Predictions of a model fitted to DFT for known or invented materials (not first-principles results)

When a (001)-oriented surface of Ti4Bi3Sb7Te4Se17 [No. 62] is calculated with ML-DFT (r2SCAN), the surface energy σ is 0.13 J m⁻².

We ran ML-DFT (r2SCAN) on a (0001)-oriented surface of Zn12TeAs7Se [No. 149] and found that its surface energy σ is 0.33 J m⁻².